Machine-learning estimates, not calculations

Task: estimate the estimated r2SCAN+rVV10 result for nickel (100) with a niobium (111) overlayer.
Answer: work of separation 4.5 J m-2

Q: What does estimated r2SCAN+rVV10 give for silver oxide (100) with a magnesium dititanate (001) overlayer?
A: The work of separation is 1.59 J m-2.

Task: estimate the estimated r2SCAN+rVV10 result for La2GeI2 (0001) with a cubic tantalum nitride (100) overlayer (remark: this method failed a lab check: work of separation).
Answer: work of separation 0.54 J m-2

Q: What does estimated r2SCAN+rVV10 give for RbLuO2 (10-14) with a Nb3Pt (110) overlayer (remark: this method failed a lab check: work of separation)?
A: The work of separation is 1.57 J m-2.

Task: estimate the estimated r2SCAN+rVV10 result for Te2SO7 (010) with a barium hexafluorosilicate (11-20) overlayer.
Answer: work of separation 0.19 J m-2

Task: estimate the estimated r2SCAN+rVV10 result for hafnium (0001) on top of nickel monosilicide (210) (MnP structure) (remark: this method has passed no lab check, and failed one on pairs that react).
Answer: work of separation 3.84 J m-2

Q: What does estimated r2SCAN+rVV10 give for zirconium disilicide (021) with a LaRh (001) overlayer?
A: The work of separation is 2.7 J m-2.

Task: estimate the estimated r2SCAN+rVV10 result for Sr3SnO (100) with a dimolybdenum boride (001) overlayer.
Answer: work of separation 2.13 J m-2

Q: What does estimated r2SCAN+rVV10 give for AgLaOS (102) with a barium oxide (100) overlayer?
A: The work of separation is 1.15 J m-2.

Task: estimate the estimated r2SCAN+rVV10 result for Pm-3m SrTl(111) on P6422 TaSi2(0001).
Answer: work of separation 1.92 J m-2

Task: estimate the estimated r2SCAN+rVV10 result for orthorhombic barium titanate (100) with a potassium phosphide (0001) overlayer.
Answer: work of separation 0.85 J m-2

Task: estimate the estimated r2SCAN+rVV10 result for PdCoO2 (0001) with an IrGe (001) overlayer.
Answer: work of separation 4.01 J m-2

Q: What does estimated r2SCAN+rVV10 give for fcc cobalt (100) with a diyttrium carbide (0001) overlayer?
A: The work of separation is 3.25 J m-2.

Task: estimate the estimated r2SCAN+rVV10 result for dititanium oxide (01-11) with a tantalum nitride (10-10) [P-6m2] overlayer.
Answer: work of separation 3.6 J m-2

Task: estimate the estimated r2SCAN+rVV10 result for P4/mmm MnPt(001) on P-4m2 CdZnTe2(001) [zincblende (100)] (remark: this method failed a lab check: work of separation).
Answer: work of separation 1.73 J m-2

Q: What does estimated r2SCAN+rVV10 give for tetragonal zirconia (101) with a RbTbS2 (10-14) overlayer?
A: The work of separation is 0.67 J m-2.